# Properties predicted by machine learning for real and hypothetical materials (not first-principles results)

We ran ML-r²SCAN with HSE06 band edges on Hf5Si3 on Si(110), with segregated Sb (remark: this method failed a lab check) and found that its Schottky barrier Φ_n is 0.31 eV.
We ran ML-r2SCAN on the (0001) surface of Bi2SrTe4 (space group R-3m, rhombohedral) and found that its ionization potential (IP) is 5.77 eV.
When amorphous Nb43La43Zr14 oxide is calculated with ML-r²SCAN+rVV10 (remark: a learned potential made the glass), the mass density ρ_m is 5.53 g/cm³.
We ran ML-r²SCAN with HSE06's shift on amorphous SnO2-doped Al2O3 (23 mol% SnO2) (remark: a learned potential made the glass; this method failed a lab check) and found that its predicted Tauc band gap is 4.26 eV.
When N incorporated on the O sublattice (N_O) in zinc(II) carbonate (ZnCO3) (space group R-3c, rhombohedral) is calculated with ML-HSE06 (remark: further charges may be stable), the (+/0) charge transition level above the VBM is 0.30 eV.
We ran ML-r2SCAN on BaLaSiN3 (space group Cmce) and found that its optical dielectric constant calculated with r2SCAN is 6.15.
When NiZrCaGeO7 (space group C2, monoclinic) is calculated with ML-r2SCAN, the static relative permittivity is 17.1.
When amorphous Se72As28 is calculated with ML-r²SCAN+rVV10 (remark: a learned potential made the glass), the mass density ρ_m is 4.35 g/cm³.